These calculated values have been blurred a little, so none is exact

{"compound": "rock-salt MgO", "system": "substitutional Al on the Mg site with a single O vacancy as its nearest neighbour", "method": "approximate HSE06", "binding energy (positive if they attract) (between neutral defects) [eV]": -0.23}
{"compound": "rutile SnO2", "space_group": "P42/mnm", "system": "nearest-neighbor pair of Sb in place of one Sn atom and In at a Sn site", "method": "approximate HSE06", "binding energy (positive if they attract) (between neutral defects) [eV]": 3.06}
{"compound": "4H-SiC", "space_group": "P6₃mc, No. 186", "system": "vanadium atom occupying a Si lattice site complexed with a Si-on-C antisite defect", "method": "approximate HSE06", "binding energy (positive if they attract) (Si_C(0) + vanadium_Si(+1) → Si_C–vanadium_Si(+1)) [eV]": 0.97}
{"compound": "wurtzite GaN", "space_group": "P63mc", "system": "Be on the Ga sublattice directly beside F at a site normally held by N", "method": "approximate HSE06", "neutral complex dissociation energy [eV]": 3.5}
{"compound": "beta-Si3N4", "system": "nearest-neighbor pair of a Mg_Si substitution and a Ge_Si substitution", "method": "approximate HSE06", "remark": "Ge_Si–Mg_Si(-2) is lower with its parts further apart", "Fermi-level-dependent binding energy at mid-gap [eV]": 0.32}
{"compound": "zinc-blende GaAs", "space_group": "F-43m", "system": "Mg_Ga-V_As pair", "method": "approximate HSE06", "remark": "v_As can rearrange into a lower defect", "binding energy (positive if they attract) (Mg_Ga(-1) + v_As(-1) → Mg_Ga–v_As(-2)) [eV]": 0.61}
{"compound": "SiGe, ordered as zinc blende (the real alloy is random)", "system": "nearest-neighbour configuration of a single H interstitial and B substituting for Ge", "method": "approximate HSE06", "energy released by the reaction B_Ge(-1) + H_i(-1) → B_Ge–H_i(-2) [eV]": 0.12}
{"compound": "θ-Al2O3", "system": "F on O's site next to N on O's site", "method": "approximate HSE06", "binding energy for F_O(+1) + N_O(+1) → F_O–N_O(+2) [eV]": -0.62}
{"compound": "Cu2O", "space_group": "Pn-3m", "system": "N on O's site next to interstitial H", "method": "approximate HSE06", "remark": "the host may rearrange around H_i(-1)", "complex binding energy with E_F at the conduction band's bottom [eV]": 0.15}
{"compound": "β-Ga2O3", "system": "N on O's site next to a vacancy of O", "method": "approximate HSE06", "complex binding energy, N_O(0) + v_O(+2) → N_O–v_O(+2) [eV]": -0.02}
{"compound": "rutile GeO2", "space_group": "P42/mnm", "system": "complex of the Ge vacancy and the V_O defect at nearest-neighbour separation", "method": "approximate HSE06", "remark": "v_Ge–v_O can rearrange into a lower defect; v_Ge can rearrange into a lower defect", "reaction energy gain for v_Ge(-3) + v_O(+2) → v_Ge–v_O(-1) [eV]": 4.35}
{"compound": "monoclinic ZrO2", "system": "Sc_Zr-Si_Zr complex", "method": "approximate HSE06", "remark": "the host may rearrange around Sc_Zr–Si_Zr(+1)", "association energy for Sc_Zr(0) + Si_Zr(+1) → Sc_Zr–Si_Zr(+1) [eV]": -0.05}
{"compound": "bixbyite In2O3", "system": "substitutional C on the O site next to Mo substituting for In", "method": "approximate HSE06", "remark": "a level of C_O–Mo_In may be missing", "binding energy in the neutral charge state [eV]": 2.06}
{"compound": "zinc-blende GaP", "system": "substitutional nitrogen on the phosphorus sublattice next to zinc replacing a gallium atom", "method": "approximate HSE06", "binding energy of the neutral pair [eV]": 0.09}
{"compound": "tetragonal SrTiO3", "system": "O monovacancy as a nearest neighbour of the Sr vacancy", "method": "approximate HSE06", "remark": "sensitive to the host's soft mode; the perfect host can distort, which the reference lacks", "binding energy of the pair in charge state 0 [eV]": -0.22}
{"compound": "HfZrO4", "space_group": "Pc", "system": "substitutional Sr on the Hf sublattice beside Si on the Hf site, an ordered alloy", "method": "approximate HSE06", "remark": "the host may rearrange around Si_Hf–Sr_Hf(0)", "neutral binding energy [eV]": 1.01}
{"compound": "InGaZnO4", "space_group": "P2/m", "system": "gallium vacancy beside tin on the indium site, an ordered alloy", "method": "approximate HSE06", "remark": "Sn_In–v_Ga(+3) can rearrange into a lower defect; the host may rearrange around Sn_In–v_Ga(+3); the host may rearrange around v_Ga(0); v_Ga can rearrange into a lower defect", "Fermi-level-dependent binding energy at the valence band's top [eV]": 0.81}
{"compound": "wurtzite AlN", "space_group": "P63mc", "system": "B on Al's site next to a vacancy of Al", "method": "approximate HSE06", "remark": "B_Al–v_Al can rearrange into a lower defect; v_Al can rearrange into a lower defect", "binding energy (positive if they attract) (B_Al(0) + v_Al(0) → B_Al–v_Al(0)) [eV]": 0.43}
{"compound": "diamond-cubic Ge", "system": "complex of a V_Ge vacancy and interstitial lithium", "method": "approximate HSE06", "remark": "the atom fills the vacancy", "fixed-charge binding energy for v_Ge(-2) + Li_i(+1) → v_Ge–Li_i(-1) [eV]": 0.51}
{"compound": "baddeleyite-type HfO2", "system": "Nb on Hf's site next to S on O's site", "method": "approximate HSE06", "remark": "a level of Nb_Hf–S_O may be missing", "binding energy of the complex formed via Nb_Hf(+1) + S_O(0) → Nb_Hf–S_O(+1) [eV]": -0.11}
{"compound": "hexagonal La2O3", "system": "N occupying one O site and the N-on-O substitution on neighbouring sites", "method": "approximate HSE06", "remark": "a level of N_O–N_O may be missing", "neutral complex dissociation energy [eV]": 1.24}
{"compound": "diamond cubic Si", "space_group": "Fd-3m", "system": "substitutional Al on the Si site as a nearest neighbour of an extra F atom between lattice sites", "method": "approximate HSE06", "equilibrium binding energy at the conduction band's bottom [eV]": 0.75}
{"compound": "bulk hexagonal BN", "system": "Be on B's site next to Si on B's site", "method": "approximate HSE06", "remark": "Be_B–Si_B(-2) may not be converged", "pair binding energy for a Fermi level at the conduction band's bottom [eV]": 0.36}
{"compound": "2H-MoS2", "space_group": "P63/mmc", "system": "V_Mo vacancy paired with a vacant molybdenum site", "method": "approximate HSE06", "remark": "v_Mo–v_Mo can rearrange into a lower defect", "binding energy with the Fermi level at the valence band's top [eV]": 2.66}